Estimates for ideal, clean interfaces

estimated r²SCAN+rVV10 run on film of tin(100) on sodium tantalate (010) (remark: this method failed a lab check: a work of adhesion's change between two substrates) finished: work of separation (WoS) = 0.48 J m⁻²